Machine-learning estimates, not calculations

Within surrogate HSE06, Se on O's site next to a vacancy of Ti in anatase TiO2 [I41/amd] is found to have a binding energy of the complex ((Se_{O}-V_{Ti})^+1 formed from Se_{O}^+2 + V_{Ti}^-1, positive = bound) of 3.69 eV.
Within ML-predicted HSE06, the complex formed by an interstitial Li atom and a Ga monovacancy in wurtzite GaN is found to have a binding energy of the complex (neutral defects, positive = bound) of 3.62 eV.
The complex formed by a C atom occupying a S lattice site and an As atom occupying a Zn lattice site in cubic ZnS was studied in surrogate HSE06, where its binding energy of the complex ((As_{Zn}-C_{S})^+1 formed from As_{Zn}^+1 + C_{S}^0, positive = bound) equals 1.04 eV.
The complex formed by Re on a lattice site and As on a lattice site in diamond cubic Si was studied in ML-HSE06, where its binding energy of the complex ((As_{Si}-Re_{Si})^+1 formed from As_{Si}^+1 + Re_{Si}^0, positive = bound) equals 0.41 eV.
Within ML-estimated HSE06, the complex formed by an interstitial K atom and a S atom occupying a P lattice site in zinc-blende InP is found to have a binding energy of the complex (neutral defects, positive = bound) of -0.35 eV.
Within estimated HSE06, the complex formed by a Hf atom occupying a Zn lattice site and a Ca atom occupying a Zn lattice site in zinc-blende ZnSe [F-43m] is found to have a binding energy of the complex (neutral defects, positive = bound) of 0.11 eV.
The complex formed by a Te monovacancy and a F atom occupying a Te lattice site in zinc-blende CdTe was studied in ML-estimated HSE06, where its binding energy of the complex (neutral defects, positive = bound) equals 0.51 eV.
The complex formed by an interstitial vanadium atom and an interstitial vanadium atom in Cu2 O1 [Pn-3m] was studied in ML-predicted HSE06, where its binding energy of the complex (neutral defects, positive = bound) equals 1.52 eV.
The complex formed by a Na atom occupying a Ge lattice site and a Mg atom occupying a Ge lattice site in α-quartz GeO2 [P3_121] was studied in ML-predicted HSE06, where its binding energy of the complex ((Mg_{Ge}-Na_{Ge})^-3 formed from Mg_{Ge}^-2 + Na_{Ge}^-1, positive = bound) equals 0.66 eV.
The complex formed by a Cd atom occupying an Al lattice site and a C atom occupying an As lattice site in zinc-blende AlAs was studied in ML-HSE06, where its binding energy of the complex (n-type limit, EF = Ec, positive = bound) equals -0.33 eV.
Within ML-predicted HSE06, the complex formed by an Y atom occupying a Mg lattice site and a C atom occupying an O lattice site in B1 MgO is found to have a binding energy of the complex (neutral defects, positive = bound) of 3.89 eV.
Within ML-predicted HSE06, the complex formed by an interstitial Cu atom and an Al atom occupying a Hf lattice site in m-HfO2 is found to have a binding energy of the complex ((Al_{Hf}-Cu_{i})^-2 formed from Al_{Hf}^-1 + Cu_{i}^-1, positive = bound) of 0.47 eV.
Within surrogate HSE06, the complex formed by a C monovacancy and a P atom occupying a C lattice site in 4H-SiC is found to have a binding energy of the complex (neutral defects, positive = bound) of 1.81 eV.
The complex formed by an interstitial Na atom and a S atom occupying an O lattice site in bixbyite Y2O3 was studied in surrogate HSE06, where its binding energy of the complex ((S_{O}-Na_{i})^-1 formed from S_{O}^0 + Na_{i}^-1, positive = bound) equals 0.44 eV.
Within surrogate HSE06, the complex formed by an O monovacancy and a Ge atom occupying a Sr lattice site in tetragonal SrTiO3 is found to have a binding energy of the complex ((Ge_{Sr}-V_{O})^0 formed from Ge_{Sr}^-2 + V_{O}^+2, positive = bound) of 0.55 eV.
The complex formed by a Li atom occupying a Zn lattice site and a La atom occupying an In lattice site in Ga1 In1 O4 Zn1 [P2/m] (chemically ordered alloy) was studied in estimated HSE06, where its binding energy of the complex (neutral defects, positive = bound) equals 0.16 eV.
The complex formed by an Y atom occupying a Sn lattice site and a Si atom occupying a Sn lattice site in rutile SnO2 [P4_2/mnm] was studied in ML-HSE06, where its binding energy of the complex (n-type limit, EF = Ec, positive = bound) equals 0.36 eV.
Within surrogate HSE06, the complex formed by an interstitial C atom and a Ga atom occupying a Ca lattice site in fluorite CaF2 is found to have a binding energy of the complex (neutral defects, positive = bound) of 3.4 eV.
The complex formed by an interstitial H atom and an interstitial Fe atom in beta-Ga2O3 [C2/m] was studied in ML-estimated HSE06, where its binding energy of the complex ((Fe_{i}-H_{i})^+2 formed from Fe_{i}^+1 + H_{i}^+1, positive = bound) equals -0.33 eV.
The complex formed by a Si monovacancy and a Sc atom occupying a Si lattice site in N2 O1 Si2 [Cmc2_1] was studied in ML-estimated HSE06, where its binding energy of the complex ((Sc_{Si}-V_{Si})^-3 formed from Sc_{Si}^-1 + V_{Si}^-2, positive = bound) equals -0.26 eV.
Within ML-predicted HSE06, Mg on Be's site next to Te on O's site in wurtzite BeO [P63mc] is found to have a binding energy of the complex ((Mg_{Be}-Te_{O})^+4 formed from Mg_{Be}^+1 + Te_{O}^+3, positive = bound) of 1.22 eV.
Within estimated HSE06, the complex formed by an interstitial Li atom and a Ba atom occupying a Zr lattice site in monoclinic ZrO2 [P2_1/c] is found to have a binding energy of the complex ((Ba_{Zr}-Li_{i})^+1 formed from Ba_{Zr}^0 + Li_{i}^+1, positive = bound) of 0.39 eV.
The complex formed by an interstitial Cu atom and a B atom occupying a Si lattice site in low quartz (SiO2) was studied in ML-HSE06, where its binding energy of the complex (neutral defects, positive = bound) equals 6.24 eV.
The complex formed by a Te atom occupying an O lattice site and a Si atom occupying a Hf lattice site in Hf1 O4 Zr1 [Pc] (chemically ordered alloy) was studied in ML-HSE06, where its binding energy of the complex (neutral defects, positive = bound) equals 1.88 eV.
The complex formed by an interstitial Mn atom and a Be atom occupying a B lattice site in hexagonal BN was studied in ML-estimated HSE06, where its binding energy of the complex (neutral defects, positive = bound) equals 5.21 eV.
The complex formed by an interstitial Li atom and an interstitial Li atom in zinc-blende GaP [F-43m] was studied in surrogate HSE06, where its binding energy of the complex (neutral defects, positive = bound) equals -0.13 eV.
Within ML-estimated HSE06, the complex formed by Be on a lattice site and Be on a lattice site in C [Fd-3m] is found to have a binding energy of the complex (neutral defects, positive = bound) of 4.23 eV.
The complex formed by a P atom occupying a La lattice site and a Cd atom occupying a La lattice site in hexagonal La2O3 [P-3m1] was studied in estimated HSE06, where its binding energy of the complex ((Cd_{La}-P_{La})^+1 formed from Cd_{La}^-1 + P_{La}^+2, positive = bound) equals 0.69 eV.
The complex formed by a Ti atom occupying an Al lattice site and an As atom occupying an O lattice site in theta-Al2O3 was studied in ML-HSE06, where its binding energy of the complex ((As_{O}-Ti_{Al})^+2 formed from As_{O}^+1 + Ti_{Al}^+1, positive = bound) equals -0.17 eV.
Within ML-estimated HSE06, the complex formed by an interstitial N atom and a Te atom occupying an As lattice site in cubic GaAs is found to have a binding energy of the complex ((Te_{As}-N_{i})^+1 formed from Te_{As}^+1 + N_{i}^0, positive = bound) of 0.05 eV.
Within estimated HSE06, La on Hf's site next to Sn on Hf's site in HfSiO4 [I41/amd] is found to have a binding energy of the complex ((La_{Hf}-Sn_{Hf})^-1 formed from La_{Hf}^-1 + Sn_{Hf}^0, positive = bound) of 0.08 eV.
Within surrogate HSE06, the complex formed by a W monovacancy and a Ti atom occupying a W lattice site in 2H-WSe2 is found to have a binding energy of the complex (n-type limit, EF = Ec, positive = bound) of -0.72 eV.